Predictions of a model fitted to DFT for materials that may not exist (not calculations):

At the ML-r2SCAN level, Na2Ca2Si3P3NO15 (#99) (at 300 K) shows a κ_lat without phonon-isotope scattering of 2.52 W/(m·K).
According to ML-r2SCAN, Co2Al4O9 (#12) (at 300 K) has a κ_lat without phonon-isotope scattering of 44 W/(m·K).
At the ML-r2SCAN level, Sn2GeRuS4 (P1) shows a κ_L (avg., isotopically pure, 300 K, r2SCAN-BTE) of 9.2 W/(m·K).
According to ML-r2SCAN, ZnGe8N10 (#148) (at 300 K) has a κ_lat without phonon-isotope scattering of 27.1 W/(m·K).
At the ML-r2SCAN+rVV10 level, RuTa2O6 (#136) (at 300 K) shows a κ_lat without phonon-isotope scattering of 9.5 W/(m·K).
According to ML-r2SCAN+rVV10, TeI3Cl (#31) (at 300 K) has a κ_lat without phonon-isotope scattering of 0.41 W/(m·K).
According to ML-r2SCAN, PrOF (R-3m) (at 300 K) has a κ_lat without phonon-isotope scattering of 7.9 W/(m·K).
According to ML-r2SCAN+rVV10, Ca9Te2Se4S3 (R3) has a κ_L (avg., isotopically pure, 300 K, r2SCAN-BTE) of 3.5 W/(m·K).
At the ML-r2SCAN+U level, Ca4Nd2O7 (#64) (at 300 K) shows a κ_lat without phonon-isotope scattering of 2.13 W/(m·K).
According to ML-r2SCAN, SbCdGaS3 (#8) (at 300 K) has a κ_lat without phonon-isotope scattering of 2.68 W/(m·K).
At the ML-r2SCAN+U level, Ni3Cr4(PO4)6 (#2) (at 300 K) shows a κ_lat without phonon-isotope scattering of 5.2 W/(m·K).
According to ML-r2SCAN, PbSn3S4 (#6) (at 300 K) has a κ_lat without phonon-isotope scattering of 1.49 W/(m·K).
At the ML-r2SCAN level, Cu5AlTe4 (#111) (at 300 K) shows a κ_lat without phonon-isotope scattering of 2.49 W/(m·K).
At the ML-r2SCAN level, Al2SnO4 (Ama2) (at 300 K) shows a κ_lat without phonon-isotope scattering of 5.5 W/(m·K).
At the ML-r2SCAN level, PtSe2 (C2/c) shows a κ_L (avg., isotopically pure, 300 K, r2SCAN-BTE) of 19.7 W/(m·K).
At the ML-r2SCAN+U level, Sc2TiSnO6 (#147) (at 300 K) shows a κ_lat without phonon-isotope scattering of 4.3 W/(m·K).
At the ML-r2SCAN level, SrCaZnSb2 (Fdd2) shows a κ_L (avg., isotopically pure, 300 K, r2SCAN-BTE) of 1.14 W/(m·K).
According to ML-r2SCAN+rVV10, C8H11N3O4Zn (#2) (temperature: 300) has a κ_L (avg., isotopically pure, 300 K, r2SCAN-BTE) of 1.72 W/(m·K).
According to ML-r2SCAN+rVV10, AlCd2GaCuS5 (#7) has a κ_L (avg., isotopically pure, 300 K, r2SCAN-BTE) of 2.78 W/(m·K).
According to ML-r2SCAN, BeTiN2 (#33) (temperature: 300) has a κ_L (avg., isotopically pure, 300 K, r2SCAN-BTE) of 30.4 W/(m·K).
At the ML-r2SCAN+rVV10 level, Cu2GaAlTe4 (#121) shows a κ_L (avg., isotopically pure, 300 K, r2SCAN-BTE) of 13.1 W/(m·K).
According to ML-r2SCAN, Mg2ZnCd3Te6 (#122) (temperature: 300) has a κ_L (avg., isotopically pure, 300 K, r2SCAN-BTE) of 4.5 W/(m·K).
At the ML-r2SCAN+rVV10 level, CsAuTe2Se (#15) (temperature: 300) shows a κ_L (avg., isotopically pure, 300 K, r2SCAN-BTE) of 0.41 W/(m·K).
At the ML-r2SCAN level, lutetium niobate (#141) (at 300 K) shows a κ_lat without phonon-isotope scattering of 4.6 W/(m·K).